# Estimates from a network trained on simulations (not calculations)

When a vacancy on the O sublattice in Ba2S2TeO9 (P1, #1) is calculated with ML-HSE06 (remark: further charges may be stable), the (1+/0) charge transition level above the VBM is 2.32 eV.
We ran ML-r2SCAN with HSE06 band edges on a Eu-on-Zn substitution in SnZnTiLi2SeS5 (P-1, #2) (remark: further charges may be stable) and found that its (1+/0) charge transition level above the VBM is 0.85 eV.
We ran ML-HSE06 on a native C interstitial in C11H13N5 (C2/c, #15) (remark: further charges may be stable) and found that its (1+/0) charge transition level above the VBM is 1.33 eV.
When a vacancy on the S sublattice in ErS2 (P21/c, #14) is calculated with ML-HSE06 (remark: further charges may be stable; 4f levels left out), the (1+/0) charge transition level above the VBM is 0.31 eV.
When Ni on Mg's site in CaMg2S3 (P-3m1) is calculated with ML-r2SCAN with HSE06 band edges (remark: further charges may be stable), the (1+/0) charge transition level above the VBM is 0.38 eV.
When a vacancy on the S sublattice in Zn8Al7BAs8S8 (Cc, #9) is calculated with ML-DD-RSH-CAM (remark: further charges may be stable), the (1+/0) charge transition level above the VBM is 1.18 eV.
When Mo on As's site in BaMg5As4 (P-3m1) is calculated with ML-HSE06 (remark: further charges may be stable), the (1+/0) charge transition level above the VBM is 0.43 eV.
When a Tb-on-Ba substitution in Sr2BaO3 (P-3m1, #164) is calculated with ML-HSE06 (remark: further charges may be stable; 4f levels left out), the (1+/0) charge transition level above the VBM is 4.15 eV.
When an Al-on-Be substitution in chalcopyrite SnBeP2 is calculated with ML-HSE06 (remark: further charges may be stable), the (1+/0) charge transition level above the VBM is 1.61 eV.
We ran ML-HSE06 on a W-on-As substitution in Al3Ba3As5 (R-3c, #167) (remark: further charges may be stable) and found that its (1+/0) charge transition level above the VBM is 0.58 eV.
We ran ML-r2SCAN+rVV10 with HSE06 band edges on interstitial Mg in Na2MgZnAg2Sn2S8 (P21) (remark: further charges may be stable) and found that its (1+/0) charge transition level above the VBM is 1.72 eV.
When a Ce-on-Lu substitution in Lu2SrSi3O10 (P-1, #2) is calculated with ML-HSE06 (remark: further charges may be stable), the (1+/0) charge transition level above the VBM is 3.15 eV.